Estimates, from a fitted model

For each compound: ML-estimated energy gap [eV]; ML-estimated hardness [GPa]; ML-estimated mean atomic volume [Å³/atom]; ML-estimated thermal conductivity [W/(m K)]; ML-estimated formation enthalpy per atom [eV/atom]
Rb1.5Cs1.5Al2As3Se12 | 1.9 1.37 31 0.62 -0.74
Sr2SiS3.7Se0.3 (P21/m, No. 11) | 3.5 2.51 25 1.1 -1.8
Mn3Mo0.05W0.95O6 | 2.6 5.9 11.9 2.3 -2.1
KBiTe2 | 0.58 0.73 36 0.78 -0.61
Rb0.6K0.4BiSe2 | 0.9 0.90 31 0.61 -0.77
Ca0.8Ba0.2HfN2 | 2.0 14.1 13.8 4.7 -1.7
Sn0.82Si0.18S0.28Se1.72 | 1.5 1.67 27 1.1 -0.46
Li2Cd0.8Zn0.2SnS4 | 2.9 2.02 22 3.3 -1.0
La2Ca0.2Mg0.8ZrO6 | 5.2 9.3 13.3 3.0 -3.7
NaFe0.3Te1.7O6 | 2.3 4.22 12.8 3.5 -1.4
KCrTe2 (Fm-3m, No. 225) | 0.8 1.78 29 1.9 -0.74
ErAsO4 | 5.8 6.6 12.8 9 -2.7
BaZrSe2.37S0.63 | 1.4 2.34 27 0.9 -1.9
KGdSe2 | 3.1 1.48 29 2.3 -2.0
Sb0.05Nb0.95Se2Cl2 | 1.3 1.69 24 1.6 -1.0
In2Rb2S6Si | 3.2 1.83 27 0.9 -1.1
GaSb0.1As0.9 | 1.1 6.3 23 14 -0.38
Nd0.1Pr0.9CrO3 | 3.1 12.7 11.7 3.8 -3.2
BiOI0.49Br0.51 | 1.8 1.39 23 0.9 -1.1
Tl2Mn1.8Zn0.2O7 | 1.7 7.8 11.4 2.8 -1.4
NaCa2ZnCdSb3 | 0.68 2.22 27 1.1 -0.66
KTbS2O8 | 7.4 2.77 13.4 2.2 -2.4
K2Fe3AgIBr8 | 2.6 0.97 29 0.55 -1.0
Ba4S8Au3Cl | 2.0 1.64 26 0.68 -1.3
Zr0.2Ta1.8N3.03O0.12 | 1.7 19.5 11.2 6.0 -1.2
Li2GePbS3.6Se0.4 | 2.3 1.92 21 1.0 -0.9
PtC2(SN)2 | 2.3 2.64 18.3 5.6 0.24
Al2Cu0.7Zn0.3O4 | 3.0 16.2 9.4 6.6 -2.8
PbS0.8Se0.2 | 0.36 0.67 27 1.4 -0.50
NaGeFe3O7 | 2.2 7.1 11.7 4.4 -1.8
TiCo2SeO7 | 2.3 5.3 12.0 2.4 -1.7
EuYCuS3 | 1.9 2.35 22 1.4 -1.9